Within ML-r2SCAN+U and HSE06, CrHgOsRuF12 (P21/c, No. 14) is found to have an ε_inf of 2.82.
Within ML-r2SCAN+rVV10, amorphous germanium-antimony-selenium (33 at.% Ge, 27 at.% Sb and 40 at.% Se) (remark: a learned potential made the glass) is found to have an E_form of -0.06 eV per atom.
CrSnSe3 (P21/m) was studied in ML-r2SCAN+rVV10, where its Drude plasma frequency equals 1.21 eV.
a film of hexagonal GaS(0001) on cubic CaS(100) was studied in ML-r2SCAN+rVV10 with HSE06 band edges, where its valence band offset of GaS with respect to CaS equals -0.63 eV.